Neural-network predictions for materials that may not exist (not simulated directly):

We ran ML-DFT-r2SCAN on a (11-20) slab of Cu3SeTe3V [R3m] (from the bulk band edges) and found that its ionization potential (IP) is 4.4 eV.
We ran ML-DFT-r2SCAN on a (111) slab of CeIn2N4Ti8 [Pbam] and found that its surface energy γ is 1.8 J/m^2.
When a-Ga30Se51Si19 is calculated with ML-r2SCAN+D3 (remark: a learned potential made the glass), the form. energy is -0.4 eV per atom.
We ran ML-DFT-r2SCAN on a (210) slab of AgGaMgPd [F-43m] and found that its work function Φ is 4.1 eV.